A fitted model's guesses for real and hypothetical materials.

Task: estimate the ML-r²SCAN result for Bi in Pd at 850 K.
Answer: free energy of segregation to grain boundaries -0.38 eV

Task: estimate the ML-r²SCAN+rVV10 result for non-crystalline 51Nb2O5–49La2O3 (mol%) (remark: a learned potential made the glass).
Answer: formation energy -3.35 eV/atom

Task: estimate the ML-r²SCAN result for Mg8Ti4O7Br5 [C2/m].
Answer: shear modulus 34.0 GPa

Q: What does ML-r²SCAN give for Sc6C3S [P2_1/m]?
A: The shear modulus is 62 GPa.

Q: What does ML-r²SCAN+rVV10 give for MoSi2N4 [P6_3/mmc]?
A: The hole mass is 1.24 m_e.

Task: estimate the ML-r²SCAN result for a Mo2Al3Si2(101) slab [C2/m].
Answer: work function 4.48 eV

Task: estimate the ML-r²SCAN result for Mn solute in Al at 550 K.
Answer: free energy of segregation to grain boundaries -0.10 eV

Task: estimate the ML model of the study of adsorption in HSE06 (starting from r²SCAN's structures) result for a Pt4Cu3Y(114) slab [I4/mmm].
Answer: adsorption energy of OH by HSE06 -0.49 eV

Task: estimate the ML-r²SCAN with HSE06's shift result for amorphous Sb32Se52Te16 (remark: a learned potential made the glass; this method failed a lab check).
Answer: estimated Tauc gap 1.01 eV

Task: estimate the ML model of the study of a defect (r²SCAN, against HSE06's band edges) result for a Tm(Cd) center in Li2CdSiTe2Se2 [C2] (remark: further charges may be stable).
Answer: defect's formation energy in mid-gap, under the growth that favours it 1.55 eV

Q: What does ML-r²SCAN with HSE06 band edges give for a Be(C) center in Be2CON2 [R-3m] (remark: further charges may be stable)?
A: The transition level above valence band (0/-1) is 1.60 eV.

Task: estimate the ML-HSE result for a Pd(O) center in zirconium dioxide [Pbcn] (remark: further charges may be stable).
Answer: transition level above valence band (+1/0) 3.19 eV